Machine-learning estimates, not calculations

formula  case  functional  binding energy (energy released on pairing) for Ti<sub>Hf</sub>′′ + W<sub>Hf</sub>′ -> (Ti<sub>Hf</sub>–W<sub>Hf</sub>)′′′ [eV]
monoclinic HfO<sub>2</sub>  Ti<sub>Hf</sub>-W<sub>Hf</sub> associate  surrogate HSE06  -0.37